- N-terminated Ta2N(−12−11) covered by W(110): ML-r2SCAN+rVV10 (remark: this method failed a lab check) contact angle 83 deg
- VRu63 (#225): ML-revTPSS saturation magnetization 0.027 T
- CrO3 (#62): ML-r²SCAN modulus of hydrostatic compression 20 GPa
- HfMoC2 (#160): ML-r²SCAN mass-specific isochoric heat capacity at 298 K 0.237 J/(g K)
- C3H6BiI2NS2 (#15): ML-r2SCAN+rVV10 stiffness matrix element C11 24 GPa
- Sc2AlRh (Fm-3m): ML-r²SCAN E_coh per atom 4.95 eV atom⁻¹
- Ca2NbN3 (C2/c): ML-r²SCAN largest phonon frequency in the Brillouin zone 826 1/cm
- CaZn2InSn2 (#2): ML-r²SCAN reflectivity for light of wavelength 450 nm 69.3 %
- Rb4CaCr2TeSe9 (#2), 300 K: ML-r2SCAN+rVV10 mode-heat-capacity-weighted average anharmonic linewidth as a percentage of frequency 3.98
- RbAlTe2 (#166): ML-r²SCAN density 4.46 g/cm³
- Ba24Ca7PdO32 (#160): ML-r²SCAN magnetic moment 0.017 μB per atom
- Ca3Pd8 (#71): ML-r²SCAN interband contribution to ε2 at 5 eV 5.34
- CaCo9Pd2 (#127): ML-r²SCAN current spin polarization 69 %
- CaMg4Zn2 (#139): ML-r²SCAN interband contribution to ε2 at 2 eV 16.2
- beta-SrGe(PO4)2: ML-r²SCAN frequency of the most intense IR-active phonon 980 1/cm
- Li4AgI5 (I-4): ML-r2SCAN+rVV10 shifted to the HSE06 gap direct absorption onset at α = 1 μm⁻¹ 4.61 eV
- Cs2HgSnS4 (#13): ML-r2SCAN+rVV10 Young's modulus (Y) 22.1 GPa
- GeCoSi2 (#12): ML-r²SCAN maximum local spin magnetic moment μ_spin within a sphere 0.49 μ_B
- HgSb2Te6 (#39): ML-r²SCAN B/G 2.00
- Pa2Mn3Cr3Pt6 (#166): ML-r²SCAN square root of the mean-square Fermi velocity 2.48 ×10⁵ m/s
- Zn4Co9Ag2Pt9 (P4/mmm): ML-r²SCAN mean atomic volume 13.7 Å³/atom
- Zr2Sn3Pb9Se16 (#7): ML-HSE06 estimated fundamental gap including spin–orbit effects 1.00 eV
- TiCo5Ir4 (#83): ML-r²SCAN E_coh per atom 5.82 eV atom⁻¹
- YSc2Sn (I4/mmm): ML-r²SCAN E_coh per atom 4.35 eV atom⁻¹